All results below come from a machine-learned surrogate that estimates what the named method would give; none is a calculation or measurement. Some random noise has been added.

The interstitial binding energy (relative to the existing neutral cluster and a distant neutral interstitial, positive if bound) for an extra N atom between lattice sites added to a vacancy decorated with three Al on adjacent substitutional sites in germanium, according to estimated HSE06, is 5.57 eV.
For the neutral binding energy (referenced to the two isolated neutral defects, positive if pairing is favoured) of Sn at a site normally held by Ge and substitutional O on the Si site side by side in SiGe, estimated HSE06 yields 0.8 eV.
For a system consisting of the Zn interstitial added to a monovacancy with four S substituted in its first shell in Si (Fd-3m) (remark: all defects neutral), the estimated HSE06 stepwise interstitial binding energy is about 1.10 eV.
With estimated HSE06, the pair binding energy (neutral charge states, negative if unbound) for a vacant Ge site and Ta substituting for Ge in adjacent positions in the SiGe, ordered as zinc blende (the real alloy is random) lattice is 3.16 eV.
In the estimated HSE06 description of SiGe containing the Re_Si substitutional defect and interstitial Ru as nearest neighbours, the binding energy (neutral pair relative to its separate neutral parts, positive if bound) is 1.4 eV.
The estimated HSE06 prediction for the total binding energy (neutral cluster relative to all its separate neutral parts, positive if bound) of a cluster of one Sb and two Be substituted next to a vacancy in germanium is 3.3 eV.
Question: For an interstitial Cr atom held at the Sb3V cluster in germanium, what is the interstitial trapping energy (energy before capture minus energy after, neutral charge states throughout) in estimated HSE06? Answer: 2.20 eV.
